Properties predicted by machine learning for known or invented materials (not first-principles results):

When Sr12Cu9NiPt2 (Pmm2) is calculated with ML-r²SCAN, the V/N is 27.8 Å³/atom.

We ran ML-r²SCAN on Cd4In8Sn4AsP15 (Cm) and found that its V/N is 25.8 Å³/atom.